InMoN₂ (Pmc2₁, No. 26), (100) surface plane; ML-r²SCAN; mean in-plane tensile surface stress: 0.3 N/m
Cu8Ir8Se3O21 (R3m), (11-20) surface; ML-r²SCAN; mean in-plane tensile surface stress: 0.5 N/m
Fe₃P₂Rh₃W₂ (Pm3̄m, No. 221), (110) surface plane; ML-r²SCAN; mean in-plane tensile surface stress: 2.8 N/m
Ca₃Zn₉Al₂ (Immm, No. 71), (001) surface plane; ML-r²SCAN; mean in-plane tensile surface stress: 0.7 N/m
MnTa3Te8 (Pm), (011) surface; ML-r²SCAN; mean in-plane tensile surface stress: 0.2 N/m
TiRh (Amm2, No. 38), (011) surface plane; ML-r²SCAN; mean in-plane tensile surface stress: 1.9 N/m
Nd5CuS4 (P-3c1), (01-12) surface; ML-r2SCAN+rVV10; mean in-plane tensile surface stress: 0.8 N/m
Ca5AgO6 (C2/m), (31-1) surface; ML-r²SCAN; mean in-plane tensile surface stress: 2.3 N/m
Mn₃H₆F₇NaO₂ (C2/c, No. 15), (110) surface plane; ML-r2SCAN+rVV10; mean in-plane tensile surface stress: 0.5 N/m
BaPd₂ (Fd3̄m, No. 227), (100) surface plane; ML-r²SCAN; mean in-plane tensile surface stress: 1.2 N/m
CaIn₂Pt₂ (R3̄m, No. 166), (101̄4) surface plane; ML-r2SCAN+rVV10; mean in-plane tensile surface stress: 1.2 N/m
barium sulfide (Pm3̄m, No. 221), (211) surface plane; ML-r2SCAN+rVV10; mean in-plane tensile surface stress: 0.8 N/m